# Machine-learning estimates for real and hypothetical materials (not calculations)

Within ML-r2SCAN+rVV10, amorphous Si86Zr14 oxynitride with 69% N (remark: a learned potential made the glass) is found to have a ρ of 3.3 g cm⁻³.
monoclinic CuCa2Si (P21/m, monoclinic) was studied in ML-r²SCAN, where its ωp equals 2.6 eV.